Calculated results with some random noise added

Compound, Symmetry, System, Theory, Remark, Transition level above valence band (+2/0) [eV]
CuAu-I ordered InGaAs2, P-4m2, "Si on Ga's site next to interstitial H, an ordered alloy", approximate HSE06, Si_Ga–H_i(+2) can rearrange into a lower defect, 0.82